Machine-learning estimates, not calculations

ML-predicted r2SCAN+rVV10 run on hexagonal Ti2AlN(10-10)/hexagonal Hf(10-10) finished: work of interfacial separation = 2.8 J/m2